Values estimated by a neural network for materials that may not exist (not calculations):

When hexagonal Ga3V2Ti3 (space group P63/mcm) is calculated with ML-GGA-PBEsol, the predicted band gap is 0.00 eV. We ran ML-r²SCAN on tetragonal SnRh2Sc4BaGe (space group P4/nmm) and found that its predicted band gap is 0.00 eV. We ran ML-r²SCAN on triclinic Pt2Pd4Al3Mg4Er2 (space group P-1) (remark: 4f levels left out) and found that its predicted band gap is 0.00 eV. When monoclinic Pt4In3Mn8Sc9 (space group P2/m) is calculated with ML-r²SCAN, the predicted band gap is 0.00 eV.